Learned estimates of DFT results for real and hypothetical materials

Mg₃Ni₂As₆P₄ in No. 63 | ML-DFT (r2SCAN) | estimated band gap E_g: 0.0 eV
1L ZrNCl contacted by PdTe₂ | ML-r2SCAN+rVV10 | unrelaxed interfacial cleavage energy: 0.2 J m⁻²
bilayer Mn2LuSe2 | ML-r2SCAN+rVV10 (remark: this method failed a lab check) | interfacial work of separation: 0.35 J m⁻²
YH₂/Si(001), with segregated Bi | ML-r2SCAN with HSE06 band edges (remark: this method failed a lab check) | Schottky barrier Φ_n: 0.1 eV
Ag₂Co(SeO₄)F₃ in No. 11 | ML-r2SCAN+U | bulk elastic modulus: 59 GPa
(010)-oriented ScSeF surface in No. 1 | ML-r2SCAN+rVV10 | ionization energy: 6.2 eV
1L MoS₂ contacted by PdTe₂ | ML-r2SCAN+rVV10 | unrelaxed interfacial cleavage energy: 0.3 J m⁻²
Ta(110) bonded to SnO2-terminated BaSnO₃(001) (cubic perovskite structure) | ML-r2SCAN+rVV10 with HSE06 band edges | Schottky barrier Φ_n: -0.7 eV
NaZrNbI₃Cl₃ in No. 2 | ML-hybrid DFT (HSE06) | estimated band gap E_g: 1.4 eV
non-crystalline Hf₀.₄₆Sc₀.₃₁La₀.₂₃O₁.₇₃ | ML-DFT (r2SCAN) (remark: a learned potential made the glass) | static relative permittivity: 21
non-crystalline Si₀.₃₂Te₀.₁₅Se₀.₅₃ | ML-r2SCAN+D3 (remark: a learned potential made the glass) | energy of formation: -0.3 eV/atom
LaCuBe in No. 194 | ML-DFT (PBEsol) | shear modulus of elasticity: 15 GPa